Estimated by a model fitted to DFT

Compound  Theory  Remark  Work of separation [J/m²]
orthorhombic RuAl$_{2}$(111)/cubic Mg$_{2}$Si(110)  ML-r2SCAN+rVV10  -  1.83
hexagonal ZnO(10$\bar{1}$0)/orthorhombic Li$_{2}$PdO$_{2}$(001)  ML-r2SCAN+rVV10  -  0.93
hexagonal Sm(0001)/cubic Ni$_{3}$Si(111)  ML-r2SCAN+rVV10  -  3.38
hexagonal Zr$_{2}$InN(10$\bar{1}$0)/trigonal Tm$_{2}$O$_{2}$S(0001)  ML-r2SCAN+rVV10  this method failed a lab check: work of separation  1.41
I4/mmm In(110) on P63mc CdS(11-20)  ML-r2SCAN+rVV10  this method failed a lab check: work of separation  0.52
tetragonal Mo$_{2}$N(101)/hexagonal BN(0001)  ML-r2SCAN+rVV10  this method failed a lab check: work of separation  0.81
hexagonal YCu$_{5}$(0001)/orthorhombic KAuO$_{2}$(010)  ML-r2SCAN+rVV10  this method failed a lab check: work of separation  0.34
orthorhombic CaTi$_{2}$O$_{4}$(001)/tetragonal OsAl$_{2}$(001)  ML-r2SCAN+rVV10  this method failed a lab check: work of separation  2.1
orthorhombic MgSiN$_{2}$(010)/HfO$_{2}$(010) [Pbca]  ML-r2SCAN+rVV10  -  4.08
orthorhombic SrRuO$_{3}$(010)/tetragonal Hf$_{5}$Te$_{4}$(110)  ML-r2SCAN+rVV10  -  2.12
interface between Pt$_{3}$Sn(111) and tugarinovite-structured WO$_{2}$(100)  ML-r2SCAN+rVV10  this method has passed no lab check, and failed one on pairs that react  1.9
P4/mmm BaNb7O9(001) on F-43m InSb(100)  ML-r2SCAN+rVV10  this method failed a lab check: work of separation  0.81